AgLiPtS3 in P-6m2, hexagonal / ML-r2SCAN / effective mass of holes: 1.01 m0
Sr(HF2)2 in Fddd, orthorhombic / ML-r2SCAN / effective mass of holes: 8.6 m0
RbLiHgF6 in P312 / ML-r2SCAN / effective mass of holes: 23.6 m0
SrCaMo2O8 in I-4m2 / ML-r2SCAN / effective mass of holes: 4.8 m0
K6Rb4Al2Rh3Br25 in I4mm, tetragonal / ML-r2SCAN+rVV10 / effective mass of holes: 5.7 m0
C18H18N2O6 in P-1, triclinic / ML-r2SCAN+rVV10 / effective mass of holes: 7.0 m0
SrWON2 in Pmc2_1, orthorhombic / ML-r2SCAN / effective mass of holes: 1.11 m0
SbPS in P1, triclinic / ML-r2SCAN+rVV10 / effective mass of holes: 0.58 m0